{"compound": "scheelite-structured LiYF4(101) covered by Tl(0001)", "method": "ML-r²SCAN+rVV10", "remark": "this method failed a lab check", "reversible work per unit area to separate the interface into two free surfaces [J m⁻²]": 0.28}
{"compound": "bismite-structured Bi2O3(−101) covered by Cu(111)", "method": "ML-r²SCAN+rVV10", "remark": "this method failed a lab check", "reversible work per unit area to separate the interface into two free surfaces [J m⁻²]": 0.80}